Surrogate-model predictions

| Formula | Space group | System | Method | Remark | Result |
|---|---|---|---|---|---|
| zinc-blende AlAs | F-43m | N on As's site next to interstitial Al | ML-predicted HSE06 | shallow levels aren't counted | charge-state transition level (0/-) referenced to the VBM 2.02 eV |
| InGaZnO4 | P2/m | Si on Ga's site next to interstitial O, an ordered alloy | estimated HSE06 | shallow levels aren't counted | charge-state transition level (+/-) referenced to the VBM 2.4 eV |
| 3C-silicon carbide | F-43m, #216 | complex formed by a C vacancy defect and a Mo substitutional on C | surrogate HSE06 | - | binding energy (neutral pair from neutral constituents, > 0 is attractive) 2.44 eV |
| zinc-blende SiGe | F-43m, #216 | complex formed by a C substitutional on Si and an Au substitutional on Si, ordered arrangement of the alloy atoms | ML-HSE06 | shallow levels aren't counted | charge-state transition level (-/2-) under the CBM 0.2 eV |
| theta-alumina | - | complex formed by a Te substitutional on O and a Mg substitutional on Al | estimated HSE06 | - | binding energy (Mg_Al⁰ + Te_O²⁺ -> (Mg_Al–Te_O)²⁺, > 0 is attractive) 2.38 eV |
| diamond (carbon) | - | complex formed by the Co interstitial and substitutional Sr | estimated HSE06 | - | binding energy (Sr_C⁰ + Co_i⁺ -> (Sr_C–Co_i)⁺, > 0 is attractive) 2.59 eV |
| wurtzite beryllium oxide | - | complex formed by a Mg substitutional on Be and a Li substitutional on Be | estimated HSE06 | shallow levels aren't counted | charge-state transition level (+/0) referenced to the VBM 0.4 eV |
| orthorhombic yttrium fluoride | Pnma, #62 | Vac_F-mediated Te_F diffusion, q = 0 | ML-estimated r²SCAN | - | migration barrier 1.91 eV |
| diamond-cubic silicon | Fd-3m, #227 | Vac_Si-mediated Ni_Si diffusion, q = +1 | ML-HSE06 | - | migration barrier 1.24 eV |
| monoclinic hafnium oxide | P21/c, #14 | complex formed by the N interstitial and a Ca substitutional on Hf | estimated HSE06 | - | binding energy (Ca_Hf²⁻ + N_i⁺ -> (Ca_Hf–N_i)⁻, > 0 is attractive) 1.2 eV |
| wurtzite GaN | P63mc | Cd on Ga's site next to interstitial Ni | ML-estimated HSE06 | shallow levels aren't counted | charge-state transition level (0/-) referenced to the VBM 2.4 eV |
| α-quartz SiO2 | P3221 | Ca on Si's site next to interstitial O | ML-predicted HSE06 | shallow levels aren't counted | charge-state transition level (+/0) referenced to the VBM 1.37 eV |